Properties predicted by machine learning for known or invented materials:

* La6In2Sb [Immm]: ML-r2SCAN meta-GGA ρλ product along the best axis 38.4 ×10⁻¹⁶ Ω m²
* Y11AuFe20O48 [C2]: ML-r2SCANh volume 11.8 Å³/atom